PmBO3 in Pnma, #62 | ML-HSE (remark: 4f levels left out) | estimated band gap: 6.43 eV
Rb2PdGe2S6 in Immm, #71 | ML-HSE | estimated band gap: 2.72 eV